Estimated by a model fitted to DFT

estimated r2SCAN+rVV10 predicts that Fm-3m RbI(100) on top of Fd-3m Si(110) has a separation work of 0.29 J m-2. estimated r2SCAN+rVV10 predicts that I4/mmm Dy₂O₂Te(102) on top of R-3m KLuS₂(10-11) has a separation work of 0.61 J m-2. estimated r2SCAN+rVV10 predicts that Cmcm ZrGe₂(021) on top of Pm-3n Nb₃Pt(100) has a separation work of 3.32 J m-2. estimated r2SCAN+rVV10 predicts that P6₃/mmc Ta₂AlC(0001) on top of Fm-3m KCl(100) (remark: this method failed a lab check: work of separation) has a separation work of 0.39 J m-2. estimated r2SCAN+rVV10 gives Fd-3m YPt₂(110) on top of Pnma YAlO₃(001) (remark: this method failed a lab check: work of separation) a separation work of 2.1 J m-2. estimated r2SCAN+rVV10 gives P6₃/mmc Ru₂B₃(10-10) on top of P4/mbm Mo₃B₂(110) a separation work of 5.56 J m-2. estimated r2SCAN+rVV10 gives Cmcm YSi(010) on top of Pm-3m RbCaF₃(110) (remark: this method failed a lab check: work of separation) a separation work of 0.78 J m-2. estimated r2SCAN+rVV10 predicts that Fm-3m Co2MnSn(100) on R32 Ni3S2(10-11) has a separation work of 3.11 J m-2. estimated r2SCAN+rVV10 predicts that Pm-3m ZrIr₃(100) on top of Pm-3m ZrRh₃(100) has a separation work of 6.56 J m-2. estimated r2SCAN+rVV10 predicts that P6₃/mmc K₃P(0001) on top of P4/nmm LaSF(001) has a separation work of 0.41 J m-2. estimated r2SCAN+rVV10 gives Pnnm CrB4(001) on R-3m Ge4As2Te7(0001) (remark: this method failed a lab check: work of separation) a separation work of 1.22 J m-2. estimated r2SCAN+rVV10 predicts that P6₃/mmc Co(10-10) on top of P4₂/mnm GeO₂(100) (remark: this method failed a lab check: work of separation) has a separation work of 1.12 J m-2.